Estimates for ideal, clean interfaces

- tetragonal AuBr(001) on cubic InAs(100): surrogate r²SCAN+rVV10 ideal work of separation 0.39 J/m²
- Ce(001) bonded to PtCoO₂(112̄0): surrogate r²SCAN+rVV10 (remark: this method has passed no lab check, and failed one on pairs that react) ideal work of separation 4.6 J/m²
- rhombohedral RbTbSe₂(112̄0) on rhombohedral Sr₂NI(0001): surrogate r²SCAN+rVV10 ideal work of separation 0.29 J/m²
- rhombohedral As(0001) on cubic V₃Sb(110): surrogate r²SCAN+rVV10 ideal work of separation 3.92 J/m²
- I41md NbP(001) on I4/mcm Hf2Si(211): surrogate r²SCAN+rVV10 ideal work of separation 4.02 J/m²
- orthorhombic LaInO₃(110) on cubic ZnSe(110): surrogate r²SCAN+rVV10 ideal work of separation 0.69 J/m²
- cubic TmAu(110) on hexagonal Zr₂InN(0001): surrogate r²SCAN+rVV10 ideal work of separation 2.95 J/m²
- cubic PtIn₂(111) on hexagonal Nb₂GaC(0001): surrogate r²SCAN+rVV10 ideal work of separation 3 J/m²
- cubic NbRuSb(100) on rhombohedral RbLaS₂(101̄4): surrogate r²SCAN+rVV10 ideal work of separation 1.3 J/m²
- P63/mmc Pt2B(10-10) on P4/mmm NbIr(110): surrogate r²SCAN+rVV10 ideal work of separation 4.61 J/m²
- cubic TmNiSb(110) on orthorhombic SiSe₂(010): surrogate r²SCAN+rVV10 ideal work of separation 0.85 J/m²
- F-43m VFeSb(110) on Pnma Sr3GeO(001): surrogate r²SCAN+rVV10 ideal work of separation 1.26 J/m²
- hexagonal MoP(101̄0) on tetragonal Mo₅Si₃(100): surrogate r²SCAN+rVV10 ideal work of separation 3.53 J/m²
- orthorhombic Ba₂ZnAs₂(010) on cubic Ag₂O(110): surrogate r²SCAN+rVV10 ideal work of separation 1.73 J/m²
- Fm-3m Au(111) on P63/m Nb3Se4(10-10): surrogate r²SCAN+rVV10 ideal work of separation 1.46 J/m²
- La(111) bonded to HfSiO₄(100): surrogate r²SCAN+rVV10 (remark: this method failed a lab check: a work of adhesion's change between two substrates) ideal work of separation 1.45 J/m²
- I-42d ZnSnAs2(100) on F-43m VFeSb(100): surrogate r²SCAN+rVV10 ideal work of separation 2.45 J/m²
- tetragonal Zr₂Si(101) on cubic GdSb(100): surrogate r²SCAN+rVV10 ideal work of separation 2.12 J/m²
- Immm CsS(011) on R-3m BaNiF6(11-20): surrogate r²SCAN+rVV10 ideal work of separation 0.79 J/m²
- Fm-3m PbS(100) on F-43m AlSb(110): surrogate r²SCAN+rVV10 ideal work of separation 0.78 J/m²
- Fm-3m SrCl2(111) on I4/mmm Th2N2Te(102): surrogate r²SCAN+rVV10 ideal work of separation 0.35 J/m²
- tetragonal CuGaS₂(101) on monoclinic PrCuS₂(001): surrogate r²SCAN+rVV10 ideal work of separation 0.73 J/m²
- cubic TmTl(110) on orthorhombic Ca₂SiO₄(010): surrogate r²SCAN+rVV10 (remark: this method failed a lab check: work of separation) ideal work of separation 1.47 J/m²
- tetragonal RuO₂(110) on cubic FeRh(100): surrogate r²SCAN+rVV10 ideal work of separation 4.23 J/m²